Estimated by a model fitted to DFT

compound & functional & remark & result \\
\hline
BaMoO$_3$(110)/Ga$_2$Se$_3$(010) junction & ML-predicted r²SCAN+rVV10 & this method failed a lab check: work of separation & work of separation per unit area 1.07 J/m^2 \\
CaO(100)/BaMg$_2$Bi$_2$(10$\bar{1}$1) junction & ML-predicted r²SCAN+rVV10 & - & work of separation per unit area 0.54 J/m^2 \\
Sc$_5$Ge$_3$(0001)/Ti$_2$AlC(0001) junction & ML-predicted r²SCAN+rVV10 & - & work of separation per unit area 3.4 J/m^2 \\
trigonal GeO$_2$(10$\bar{1}$0)/GaP(110) junction & ML-predicted r²SCAN+rVV10 & - & work of separation per unit area 1.36 J/m^2 \\
Mo(110)/PrHg(100) junction & ML-predicted r²SCAN+rVV10 & - & work of separation per unit area 3.15 J/m^2 \\
Au(111)/Ti$_5$Se$_4$(110) junction & ML-predicted r²SCAN+rVV10 & - & work of separation per unit area 1.34 J/m^2 \\
F-43m AlSb(100) on P-1 Fe3Al2Si3(001) & ML-predicted r²SCAN+rVV10 & - & work of separation per unit area 2.63 J/m^2 \\
LaCuO$_3$(10$\bar{1}$4)/SiTe$_2$(01$\bar{1}$1) junction & ML-predicted r²SCAN+rVV10 & - & work of separation per unit area 1.44 J/m^2 \\
ZrGe(001)/TiTe$_2$(0001) junction & ML-predicted r²SCAN+rVV10 & - & work of separation per unit area 0.84 J/m^2 \\
Ta(110)/LiI(100) junction & ML-predicted r²SCAN+rVV10 & this method failed a lab check: work of separation & work of separation per unit area 0.66 J/m^2 \\
P-3m1 Ta2C(10-10) on P2/c YTaO4(001) & ML-predicted r²SCAN+rVV10 & this method failed a lab check: work of separation & work of separation per unit area 2.49 J/m^2 \\
Y$_4$C$_5$(100)/ZnCl$_2$(100) junction & ML-predicted r²SCAN+rVV10 & this method failed a lab check: work of separation & work of separation per unit area 1.45 J/m^2 \\
P4/nmm LaSF(001) on P42/mnm TiO2(110) & ML-predicted r²SCAN+rVV10 & - & work of separation per unit area 0.51 J/m^2 \\
Fm-3m HfN(100) on P63/mmc Zn(0001) & ML-predicted r²SCAN+rVV10 & - & work of separation per unit area 1.77 J/m^2 \\
ZrC(100)/Ta$_5$Si$_3$(110) junction & ML-predicted r²SCAN+rVV10 & - & work of separation per unit area 3.06 J/m^2 \\
Nb$_3$Au(110)/HfPdSn(110) junction & ML-predicted r²SCAN+rVV10 & this method failed a lab check: work of separation & work of separation per unit area 3.59 J/m^2 \\
ThGe(100)/NdTe(100) junction & ML-predicted r²SCAN+rVV10 & - & work of separation per unit area 1.61 J/m^2 \\
Nb$_4$O$_5$(201)/BaZnO$_2$(10$\bar{1}$0) junction & ML-predicted r²SCAN+rVV10 & this method failed a lab check: work of separation & work of separation per unit area 1.9 J/m^2 \\
ThN(111)/Pd$_2$Si(11$\bar{2}$1) junction & ML-predicted r²SCAN+rVV10 & - & work of separation per unit area 3.44 J/m^2 \\
Mo$_2$N(101)/TaB$_2$(10$\bar{1}$1) junction & ML-predicted r²SCAN+rVV10 & - & work of separation per unit area 3.91 J/m^2 \\
P63/mmc Ru2B3(10-12) on I4/m Nb4N5(100) & ML-predicted r²SCAN+rVV10 & - & work of separation per unit area 2.98 J/m^2 \\
Os(10$\bar{1}$0)/RbLuS$_2$(10$\bar{1}$4) junction & ML-predicted r²SCAN+rVV10 & this method failed a lab check: work of separation & work of separation per unit area 1.74 J/m^2 \\
AgCuS(010)/Ga$_2$AsP(001) [zincblende (100)] junction & ML-predicted r²SCAN+rVV10 & - & work of separation per unit area 0.69 J/m^2 \\
R-3m PtCoO2(0001) on Cmce BaSiN2(010) & ML-predicted r²SCAN+rVV10 & this method failed a lab check: work of separation & work of separation per unit area 2.1 J/m^2 \\
Fd-3m LuRh2(100) on P42/nmc ZrO2(001) & ML-predicted r²SCAN+rVV10 & this method failed a lab check: work of separation & work of separation per unit area 2.18 J/m^2 \\
Ni$_2$B(211)/RbErO$_2$(10$\bar{1}$4) junction & ML-predicted r²SCAN+rVV10 & this method failed a lab check: work of separation & work of separation per unit area 1.35 J/m^2 \\
Pm-3m SrMg(111) on P63/mmc NbSe2(0001) & ML-predicted r²SCAN+rVV10 & - & work of separation per unit area 1.97 J/m^2 \\
PtTe(0001)/Be(0001) junction & ML-predicted r²SCAN+rVV10 & - & work of separation per unit area 0.66 J/m^2 \\
MgAu(100)/Ir$_4$Si$_5$(10$\bar{1}$) junction & ML-predicted r²SCAN+rVV10 & - & work of separation per unit area 2.5 J/m^2 \\
Ru$_5$Si$_3$(100)/SrTl(100) junction & ML-predicted r²SCAN+rVV10 & - & work of separation per unit area 2.67 J/m^2 \\
NiGe(001)/FePd(001) junction & ML-predicted r²SCAN+rVV10 & - & work of separation per unit area 3.45 J/m^2 \\
Fe(110) bonded to HfO$_2$(210) (polar orthorhombic hafnia structure) & ML-predicted r²SCAN+rVV10 & this method failed a lab check: a work of adhesion's change between two substrates & interface separation energy 1.55 J/m^2 \\